Provenance: each value below was estimated by a machine-learned model emulating the named method, and none was calculated or measured. Some random noise has been added.

Within the ML-estimated DFT-r2SCAN approximation, the minimum segregation energy (interface minus semiconductor interior, at the most favourable site) for the NiGe/Si(110) interface with the Cr_i defect (remark: an idealized interface) takes the value -2.0 eV.
Next is one Co atom in an interstitial position at the interface of Si(111) with an overlayer of Er (remark: an idealized interface), where ML-estimated DFT-r2SCAN puts the segregation energy per dopant atom at about -1.37 eV.
Evaluating the segregation energy per atom (most stable interface position minus a position inside the semiconductor) for BaSi on Ge(111) with an extra Ta atom between lattice sites at the interface (remark: an idealized interface) with ML-estimated DFT-r2SCAN gives -2.8 eV.
Estimated film-substrate work of separation (including relaxation, with the impurity remaining on the surface where it is more stable) for Os(0001) on YF₃(001) with 6.9 atoms/nm² of O where the two meet (remark: this method failed a lab check: a work of adhesion's change between two substrates) (ML-estimated r²SCAN+rVV10): 0.47 J/m2.
If you need the binding energy (positive if they attract) (between neutral defects) for a vacancy–Si defect pair (Vac_{Ca}–Si_{Ca}) in fluorite CaF2, ML-estimated DFT-HSE06 gives 7.3 eV.
